ML-r2SCAN+rVV10 predicts that hexagonal MoSe2 (0001) covered by rhombohedral KHoS2 (10-14) (remark: this method failed a lab check) has a work of separation of 0.34 J/m².
ML-r2SCAN+rVV10 gives hexagonal LiO (10-10) covered by cubic YPt2 (110) (remark: this method failed a lab check) a work of separation of 4.42 J/m².
ML-r2SCAN+rVV10 predicts that cubic K3AuO (110) covered by cubic VN (100) (remark: this method failed a lab check) has a work of separation of 0.41 J/m².
ML-r2SCAN+rVV10 predicts that hexagonal Sr3GaN3 (0001) covered by hexagonal WB2 (0001) (remark: this method failed a lab check) has a work of separation of 2.68 J/m².
ML-r2SCAN+rVV10 gives hexagonal Zr (0001) covered by hexagonal Hf3Al3C5 (0001) (remark: this method failed a lab check) a work of separation of 3.33 J/m².
ML-r2SCAN+rVV10 gives orthorhombic K2Se3 (110) covered by tetragonal Ta2Ni (110), fit 2 (remark: this method failed a lab check) a work of separation of 3.22 J/m².
ML-r2SCAN+rVV10 predicts that monoclinic SrBi2O4 (100) covered by tetragonal ThOTe (001) (remark: this method failed a lab check) has a work of separation of 0.24 J/m².
ML-r2SCAN+rVV10 predicts that Fm-3m Ag(100) on Fddd RuAl2(111), fit 2 (remark: this method failed a lab check) has a work of separation of 2.14 J/m².
ML-r2SCAN+rVV10 gives rhombohedral CuAlO2 (11-20) covered by tetragonal BaSrTi2O6 (110) [perovskite (100)], fit 2 (remark: this method failed a lab check) a work of separation of 1.66 J/m².
ML-r2SCAN+rVV10 gives hexagonal YCuO2 (11-20) covered by cubic BeTe (110) (remark: this method failed a lab check) a work of separation of 1.03 J/m².
ML-r2SCAN+rVV10 gives orthorhombic MgGeN2 (100) covered by cubic VN (100) (remark: this method failed a lab check) a work of separation of 1.75 J/m².
ML-r2SCAN+rVV10 predicts that hexagonal Ru2B3 (10-10) covered by tetragonal In (101), fit 3 (remark: this method failed a lab check) has a work of separation of 2.29 J/m².
ML-r2SCAN+rVV10 gives orthorhombic SiS2 (010) covered by cubic LaAlO3 (110) (remark: this method failed a lab check) a work of separation of 0.30 J/m².
ML-r2SCAN+rVV10 predicts that rhombohedral KDyS2 (10-14) covered by hexagonal Ti2GaN (0001) (remark: this method failed a lab check) has a work of separation of 1.49 J/m².
ML-r2SCAN+rVV10 gives tetragonal GeO2 (100) covered by cubic PtP2 (110) (remark: this method failed a lab check) a work of separation of 0.92 J/m².
ML-r2SCAN+rVV10 predicts that cubic SrTiO3 (110) covered by tetragonal AgInSe2 (101) (remark: this method failed a lab check) has a work of separation of 0.65 J/m².
ML-r2SCAN+rVV10 gives tetragonal Cr5B3 (112) covered by tetragonal Ba2ZrS4 (001) (remark: this method failed a lab check) a work of separation of 2.02 J/m².
ML-r2SCAN+rVV10 predicts that tetragonal TiAlN2 (001) [rock salt (100)] covered by hexagonal Cr2AlC (10-10), fit 2 (remark: this method failed a lab check) has a work of separation of 1.98 J/m².
ML-r2SCAN+rVV10 predicts that CuIr5 (0001) (P6/mmm) covered by tetragonal Ta3B2 (100) (remark: this method failed a lab check) has a work of separation of 5.72 J/m².
ML-r2SCAN+rVV10 gives cubic V3Si (100) covered by cubic YAg (110) (remark: this method failed a lab check) a work of separation of 2.85 J/m².
ML-r2SCAN+rVV10 predicts that F-43m ZnTe(110) on P42/mnm MgF2(100) (remark: this method failed a lab check) has a work of separation of 0.23 J/m².
ML-r2SCAN+rVV10 gives trigonal Mg4Ta2O9 (0001) covered by tetragonal ZrAl3 (001) (remark: this method failed a lab check) a work of separation of 1.03 J/m².
ML-r2SCAN+rVV10 gives P-3m1 PtS2(0001) on P42/mnm ZnF2(100), fit 2 (remark: this method failed a lab check) a work of separation of 0.24 J/m².
ML-r2SCAN+rVV10 gives Fm-3m GeTe(110) on F-43m SiGe(110) (remark: this method failed a lab check) a work of separation of 1.36 J/m².